{"formula": "GdPaZr6O16", "sg": "I-4m2", "xc": "ML-r2SCAN", "static relative permittivity": 47}